ML-r²SCAN+rVV10 with HSE06 band edges predicts that the B2 TbZn(110)/hexagonal silicon nitride (10-10) interface (remark: this method failed a lab check; 4f levels left out) has an n-SBH of 3.3 eV. ML-r²SCAN+rVV10 predicts that cubic barium oxide (100) on cubic titanium nitride (100) (remark: this method failed a lab check) has an ideal work of separation of 0.9 J m⁻². ML-r²SCAN+rVV10 predicts that amorphous Al61Ba26B13 oxynitride with 5% N (remark: a learned potential made the glass) has a formation energy per atom of -3.1 eV atom⁻¹. ML-DFT-HSE06 predicts that the (100) surface plane of orthorhombic BaBeH4 (barium beryllium hydride) (space group Pnma) (from the bulk band edges) has an IP of 6.0 eV. ML-DFT-r2SCAN gives tetragonal intermetallic VWTa (space group P4mm) a shear elastic modulus of 60 GPa. ML-DFT-r2SCAN predicts that Sr3Si5 (space group Fdd2) has an E_f of -0.4 eV atom⁻¹. ML-DFT-r2SCAN gives triclinic Ga2MgSiO6 (space group P-1) (at a temperature of 300 K) a k_L (no isotope scattering) of 10 W m⁻¹ K⁻¹. ML-r²SCAN+rVV10 gives the Vac(O)^{×} defect in triclinic C16H12In2O8 (space group P-1) (oxygen-rich environment) a formation energy E_f of 4.0 eV. ML-DFT-r2SCAN predicts that tetragonal intermetallic Ag3Ga2 (space group P4/mbm) has a bulk modulus of 90 GPa. ML-r²SCAN+rVV10 with HSE06 band edges predicts that 1L molybdenum diselenide supported on niobium diselenide (remark: this method failed a lab check) has an n-SBH of 1.6 eV. ML-r²SCAN+rVV10 with HSE06 band edges gives 1L tin monoxide supported on Cu3Au(111) (remark: this method failed a lab check) an n-SBH of 1.5 eV. ML-r²SCAN+rVV10 gives Fm-3m HfN(100) on Pa-3 MgTe2(110) (remark: this method failed a lab check) an ideal work of separation of 1.5 J m⁻².